Estimates, from a fitted model

Columns: ML-estimated forbidden gap [electron-volts]; ML-estimated Young's modulus [GPa]; ML-estimated volume per atom [Å^3]; ML-estimated Debye θ [K]
Ag2SrSiTe4 | 1.13 33.8 29.8 153
EuV2S6 | 0.74 63 19.56 278
Sr1.96Ca0.04CrAg1.86S2O2 | 1.59 98 17.13 265
LaP0.9Sn0.1S4 | 3.03 47.3 24.3 263
ErNiPAuS5 | 1.56 63 19.80 231
BaAl2S4 | 5.01 53 25.1 291
ZnCdSnSe4 | 1.72 47.0 26.8 202
In0.16Ga1.84O3 | 4.70 208 10.72 528
CoBr3 (#176) | 1.88 21.9 26.8 144
YMgAsO | 2.07 128 18.04 402
La2SnS5 | 1.50 88 22.3 298
AsCsO8Se2 | 4.33 46.0 16.44 253
Cs3Ag8.9Na0.1P4S16 | 2.75 31.5 24.1 190
Eu2Sn2S7 (#227) | 1.48 70 23.0 257
CuPbO2 | 1.23 80 14.77 238
Al2Te2.9Se0.1 | 1.96 38.3 31.7 198
BaScGe4N7 | 3.48 220 12.97 534
KBiSO | 1.70 47.8 23.4 200
InCdSe3 | 1.62 43.4 26.8 178
CuGaS1.81O0.19 (#122) | 2.33 97 18.16 348
Mn(BiO3)2 | 1.26 132 12.61 321
CuAl0.1Ga0.9Te2 | 1.35 65 26.9 227
Zn0.95Hg0.05Se | 2.28 73 22.9 263
SrBi2S4 | 1.20 55 25.7 207
Ba5Ga4Sb6 (Pmmn) | 0.55 53 33.7 192
DySc4Cr3O12 | 3.07 252 10.72 612
Sn2SbS0.12Se1.88I3 | 1.49 24.6 34.1 138
K3Er5Ag2Se10 | 1.94 60 26.4 208
Na7S2N2F5 | 3.30 44.7 15.46 353
Tm0.92Lu0.08V2BiO8 | 2.63 114 13.55 351
Fe0.136Bi0.034ZrSe2 | 0.52 62 24.0 226
RbEuCl3 | 3.05 27.0 32.9 181